1. LaPd2Ge(0001) slab (space group P-31m): ML-RPBE DFT (RPBE) adsorption energy for S* -2.50 eV
2. HfScN2(10-14) slab (space group R-3m): an ML model of the study of adsorption in HSE06 (starting from r²SCAN's structures) HSE06-calculated sulfur adsorption energy ΔE_S -1.15 eV